Formula & Symmetry & Functional & Young's modulus [GPa] \\
\hline
CuBiTe2 & Pnma & ML-r²SCAN+rVV10 & 47.9 \\